Estimated by a model fitted to DFT

Calculations on the P-Sc pair ($\mathrm{P_{O}}$–$\mathrm{Sc_{Hf}}$) in o-HfO$_{2}$ (space group Pca2$_{1}$, orthorhombic) with estimated HSE (remark: shallow levels aren't counted) yield a charge-state transition level (4+/2+) under the CBM of 3.83 eV.

Calculations on the Na-Ni pair ($\mathrm{Na_{i}}$–$\mathrm{Ni_{i}}$) in molybdenite (MoS$_{2}$) (space group P6$_{3}$/mmc, hexagonal) with surrogate HSE (remark: shallow levels aren't counted) yield a charge-state transition level (2+/1+) under the CBM of 1.13 eV.

With ML-HSE, we obtain for the As-Nb pair ($\mathrm{As_{N}}$–$\mathrm{Nb_{Al}}$) in wurtzite AlN (remark: shallow levels aren't counted) a charge-state transition level (0/1-) under the CBM of 0.48 eV.

Calculations on the F-Cu pair ($\mathrm{F_{O}}$–$\mathrm{Cu_{i}}$) in sapphire (Al$_{2}$O$_{3}$) with surrogate HSE (remark: shallow levels aren't counted) yield a charge-state transition level (3+/2+) under the CBM of 5.84 eV.

Calculations on the Se-vacancy pair ($\mathrm{Se_{O}}$–$\mathrm{Vac_{O}}$) in sinoite (Si$_{2}$N$_{2}$O) with surrogate HSE (remark: shallow levels aren't counted) yield a charge-state transition level (0/1-) under the CBM of 1.11 eV.

With estimated HSE, we obtain for the Ba-Ni pair ($\mathrm{Ba_{Ti}}$–$\mathrm{Ni_{i}}$) in rutile TiO$_{2}$ (remark: shallow levels aren't counted) a charge-state transition level (3+/2+) under the CBM of 3.15 eV.

Calculations on Si on Be's site next to Y on Be's site in wurtzite BeO (space group P63mc) with estimated HSE (remark: shallow levels aren't counted) yield a charge-state transition level (1-/3-) under the CBM of 1.07 eV.

Calculations on the Be-C pair ($\mathrm{Be_{i}}$–$\mathrm{C_{i}}$) in zinc-blende SiGe (an ordered alloy) with surrogate HSE (remark: shallow levels aren't counted) yield a charge-state transition level (1+/0) under the CBM of 1.03 eV.

Calculations on the vacancy-Be pair ($\mathrm{Vac_{Ga}}$–$\mathrm{Be_{i}}$) in wurtzite GaN with estimated HSE (remark: shallow levels aren't counted) yield a charge-state transition level (1+/0) under the CBM of 2.59 eV.

With ML-estimated HSE, we obtain for As on N's site next to Ga on N's site in β-Si3N4 (space group P63/m) (remark: shallow levels aren't counted) a charge-state transition level (1+/0) under the CBM of 3.69 eV.

Calculations on Mg on C's site next to Zn on C's site in 4H-SiC (space group P63mc) with surrogate HSE (remark: shallow levels aren't counted) yield a charge-state transition level (2-/3-) under the CBM of 0.46 eV.

Calculations on the Ti-F pair ($\mathrm{Ti_{Hf}}$–$\mathrm{F_{i}}$) in HfZrO$_{4}$ (space group Pc, monoclinic) (an ordered alloy) with ML-predicted HSE (remark: shallow levels aren't counted) yield a charge-state transition level (1+/0) under the CBM of 4.84 eV.

With ML-estimated HSE, we obtain for the Cl-Sr pair ($\mathrm{Cl_{O}}$–$\mathrm{Sr_{Ga}}$) in beta-Ga$_{2}$O$_{3}$ (remark: shallow levels aren't counted) a charge-state transition level (2+/1+) under the CBM of 3.75 eV.

Calculations on the B-Si pair ($\mathrm{B_{Sc}}$–$\mathrm{Si_{O}}$) in cubic Sc$_{2}$O$_{3}$ (space group Ia$\bar{3}$, cubic) with ML-HSE (remark: shallow levels aren't counted) yield a charge-state transition level (4+/2+) under the CBM of 2.87 eV.

With ML-HSE, we obtain for the Cl-Cl pair ($\mathrm{Cl_{i}}$–$\mathrm{Cl_{i}}$) in A-type La$_{2}$O$_{3}$ (remark: shallow levels aren't counted) a charge-state transition level (1+/0) under the CBM of 2.86 eV.

Calculations on the La-vacancy pair ($\mathrm{La_{Ga}}$–$\mathrm{Vac_{Ga}}$) in zinc-blende GaAs with surrogate HSE (remark: shallow levels aren't counted) yield a charge-state transition level (2-/3-) under the CBM of 0.6 eV.